compound  symmetry  theory  result
Sc6InAl2  R-3m  ML-r²SCAN  shear modulus 43.3 GPa
C2H3KN6O2  P21/c  ML-r²SCAN+rVV10  conduction-band effective mass 12.1 m_e